Estimates for ideal, clean interfaces

crystal  theory  remark  result
Cmcm ZrTe5(010) on P-3m1 NiTe2(0001)  ML-r2SCAN+rVV10  -  work of separation (WoS) 0.3 J m⁻²
Pnma Ca2GeO4(100) on Fm-3m CaO(100)  ML-r2SCAN+rVV10  -  work of separation (WoS) 1 J m⁻²
Cmcm CaAg(001) on a R-3c InF3(01-12) substrate  ML-r2SCAN+rVV10  this method failed a lab check: work of separation  work of separation (WoS) 2.6 J m⁻²
Fd-3m Ca2Ta2O7(100) on Fm-3m SrTe(100)  ML-r2SCAN+rVV10  -  work of separation (WoS) 0.6 J m⁻²
Pm-3m TbHg(110) on Pm-3m HoTl(111)  ML-r2SCAN+rVV10  -  work of separation (WoS) 2.1 J m⁻²
Pbca ZnAs(001) on a P2_1/m HfSe3(101) substrate  ML-r2SCAN+rVV10  -  work of separation (WoS) 0.4 J m⁻²
P2_1/c SrBiO3(010) on a Pm-3m CsBr(110) substrate  ML-r2SCAN+rVV10  -  work of separation (WoS) 0.5 J m⁻²
Fm-3m CrN(100) on a P6_3/mmc Al5C3N(0001) substrate  ML-r2SCAN+rVV10  -  work of separation (WoS) 1.9 J m⁻²
Cmcm HfGe2(010) on a R-3m HgIn(01-12) substrate  ML-r2SCAN+rVV10  -  work of separation (WoS) 1.6 J m⁻²
P-42_1c Pd4S(100) on a Fm-3m K2S(110) substrate  ML-r2SCAN+rVV10  this method failed a lab check: work of separation  work of separation (WoS) 1.3 J m⁻²
P6_3/mmc Os(10-11) on a P6/mmm BaAg5(11-21) substrate  ML-r2SCAN+rVV10  -  work of separation (WoS) 2.9 J m⁻²
P6_3/mmc Hf(0001) on a F-43m GaSb(111)A substrate  ML-r2SCAN+rVV10  this method failed a lab check: work of separation  work of separation (WoS) 2.5 J m⁻²
P63/mmc Ru(0001) on F-43m GaAs(110)  ML-r2SCAN+rVV10  this method failed a lab check: work of separation  work of separation (WoS) 2.5 J m⁻²
Al(001) on GeO2(110) (rutile structure)  ML-r2SCAN+rVV10  this method failed a lab check: a work of adhesion's change between two substrates  interfacial cleavage energy 1.4 J m⁻²
Immm Ti3B4(001) on an I4/mmm ZrAl3(001) substrate  ML-r2SCAN+rVV10  -  work of separation (WoS) 2.8 J m⁻²
P4/mmm Ba2Nb5O9(001) on a Pm-3m SrTiO3(110) substrate  ML-r2SCAN+rVV10  this method failed a lab check: work of separation  work of separation (WoS) 1.1 J m⁻²
P6_3/mmc BaAgSb(10-10) on a P-1 Mg2V2O7(010) substrate  ML-r2SCAN+rVV10  -  work of separation (WoS) 0.9 J m⁻²
Pm-3n W(110) on a P2_1/c As2Se3(010) substrate  ML-r2SCAN+rVV10  this method failed a lab check: work of separation  work of separation (WoS) 2.6 J m⁻²
Hf(0001) on CaF2(111) (fluorite structure)  ML-r2SCAN+rVV10  this method failed a lab check: a work of adhesion's change between two substrates  interfacial cleavage energy 0.7 J m⁻²
Pnnm Pd2B(010) on P4/mmm Ba2Nb5O9(001)  ML-r2SCAN+rVV10  -  work of separation (WoS) 1.4 J m⁻²
Cmcm VB(010) on a P-62m SrAs(10-10) substrate  ML-r2SCAN+rVV10  this method failed a lab check: work of separation  work of separation (WoS) 2.3 J m⁻²
Ti(0001)/tungsten carbide-structured TaN(10−10) interface  ML-r2SCAN+rVV10  this method has passed no lab check, and failed one on pairs that react  interfacial cleavage energy 4.5 J m⁻²
Cd(0001) on PdSi(011) (MnP structure)  ML-r2SCAN+rVV10  this method has passed no lab check, and failed one on pairs that react  interfacial cleavage energy 1.6 J m⁻²
P6_3/mmc Cd(0001) on a Cmcm ZrTe5(010) substrate  ML-r2SCAN+rVV10  -  work of separation (WoS) 0.4 J m⁻²